Surrogate-model predictions

[ML-estimated r2SCAN+rVV10] tetragonal TbPO4 (100)/rhombohedral CuInO2 (01-12) interface: interface separation energy = 1.26 J/m²
[ML-estimated r2SCAN+rVV10] Pnma CaH2(011) on Pnma NdScO3(001): interface separation energy = 1.83 J/m²
[ML-estimated r2SCAN+rVV10] rhombohedral ZnSnO3 (11-20)/monoclinic LaTaO4 (001) interface: interface separation energy = 1.74 J/m²
[ML-estimated r2SCAN+rVV10] hexagonal PtSb (10-10)/cubic NaBr (100) interface (remark: this method failed a lab check: work of separation): interface separation energy = 0.24 J/m²
[ML-estimated r2SCAN+rVV10] P4/mmm MnPt(001) on Fm-3m BaS(100) (remark: this method failed a lab check: work of separation): interface separation energy = 1.04 J/m²
[ML-estimated r2SCAN+rVV10] rhombohedral Ga7Te10 (01-12)/cuprite Cu2O (110) interface: interface separation energy = 1.06 J/m²
[ML-estimated r2SCAN+rVV10] Pd(001) on CaTiO3(100) (orthorhombic perovskite structure) (remark: this method failed a lab check: a work of adhesion's change between two substrates): work of interfacial separation per unit area = 1.09 J/m²
[ML-estimated r2SCAN+rVV10] WC-type ZrTe (10-11)/cubic HoTl (110) interface: interface separation energy = 2.15 J/m²
[ML-estimated r2SCAN+rVV10] trigonal Sb2Te (0001)/cubic ScAs (100) interface: interface separation energy = 0.59 J/m²
[ML-estimated r2SCAN+rVV10] B2 LiTl (110)/cubic PdCu3 (110) interface: interface separation energy = 2.31 J/m²
[ML-estimated r2SCAN+rVV10] face-centered cubic Pb (100)/tetragonal TaO2 (100) interface: interface separation energy = 0.46 J/m²
[ML-estimated r2SCAN+rVV10] tetragonal Sr3Ti2O7 (001)/hexagonal BaAgP (10-10) interface: interface separation energy = 0.57 J/m²
[ML-estimated r2SCAN+rVV10] C2/m CuAl(001) on P-4m2 InGaP2(001) [zincblende (100)] (remark: this method failed a lab check: work of separation): interface separation energy = 1.72 J/m²
[ML-estimated r2SCAN+rVV10] Fm-3m Ir(100) on R-3 CaSnO3(10-14) (remark: this method failed a lab check: work of separation): interface separation energy = 2.04 J/m²
[ML-estimated r2SCAN+rVV10] cubic Ni3Ge (100)/cubic BaSe (100) interface (remark: this method failed a lab check: work of separation): interface separation energy = 1.51 J/m²
[ML-estimated r2SCAN+rVV10] 4H SiC (10-10)/γ-Li3PO4 (100) interface: interface separation energy = 1.15 J/m²
[ML-estimated r2SCAN+rVV10] hexagonal Hf2S (0001)/rhombohedral RbDyO2 (10-14) interface (remark: this method failed a lab check: work of separation): interface separation energy = 1.68 J/m²
[ML-estimated r2SCAN+rVV10] Fm-3m PtIn2(110) on C2/m Ga4GeO8(001) (remark: this method failed a lab check: work of separation): interface separation energy = 1.26 J/m²
[ML-estimated r2SCAN+rVV10] orthorhombic PdSi (011)/tetragonal MnPd (110) interface: interface separation energy = 2.85 J/m²
[ML-estimated r2SCAN+rVV10] Ru (0001)/GaN (10−10) interface (remark: this method failed its lab check): work of interfacial separation per unit area = 2.57 J/m²
[ML-estimated r2SCAN+rVV10] orthorhombic Ag2O3 (010)/rhombohedral MgB9N (10-11) interface: interface separation energy = 6.74 J/m²
[ML-estimated r2SCAN+rVV10] orthorhombic Nb3B4 (001)/tetragonal PbClF (001) interface (remark: this method failed a lab check: work of separation): interface separation energy = 1.2 J/m²
[ML-estimated r2SCAN+rVV10] cubic KBr (110)/orthorhombic CaZrO3 (001) interface: interface separation energy = 0.5 J/m²
[ML-estimated r2SCAN+rVV10] cubic LaCd (110)/orthorhombic CaBr2 (110) interface (remark: this method failed a lab check: work of separation): interface separation energy = 0.48 J/m²
[ML-estimated r2SCAN+rVV10] tetragonal CuAl2 (101)/cubic ScPd3 (100) interface: interface separation energy = 3.67 J/m²
[ML-estimated r2SCAN+rVV10] hexagonal Ru (0001)/hexagonal perovskite Ba5Ta4O15 (0001) interface (remark: this method failed a lab check: work of separation): interface separation energy = 0.57 J/m²
[ML-estimated r2SCAN+rVV10] body-centered cubic Na (110)/hexagonal SrP (10-10) interface (remark: this method failed a lab check: work of separation): interface separation energy = 0.79 J/m²
[ML-estimated r2SCAN+rVV10] tetragonal AgIn5Se8 (001)/cubic ZnAl2O4 (100) interface: interface separation energy = 0.69 J/m²
[ML-estimated r2SCAN+rVV10] Ni (111)/MgAl2O4 (001) interface (remark: this method failed a lab check: a work of adhesion's change between two substrates): work of interfacial separation per unit area = 1.12 J/m²
[ML-estimated r2SCAN+rVV10] cubic Co2MnSi (110)/cubic InSb (110) interface (remark: this method failed a lab check: work of separation): interface separation energy = 1.79 J/m²
[ML-estimated r2SCAN+rVV10] tetragonal SrGa4 (103)/orthorhombic Ti3B4 (001) interface: interface separation energy = 2.29 J/m²
[ML-estimated r2SCAN+rVV10] cubic CaSe (100)/orthorhombic Sc2Te3 (001) interface: interface separation energy = 0.38 J/m²